1. Au(100)/1L-PbI2: ML-r2SCAN+rVV10 ideal work of separation (unrelaxed) 0.44 J/m²
2. As(01-12)/1L-MoSi2N4: ML-r2SCAN+rVV10 ideal work of separation (unrelaxed) 0.32 J/m²
3. NiAl(110)/1L-MoSe2: ML-r2SCAN+rVV10 ideal work of separation (unrelaxed) 0.74 J/m²
4. TiC(100)/1L-WSi2N4: ML-r2SCAN+rVV10 ideal work of separation (unrelaxed) 0.40 J/m²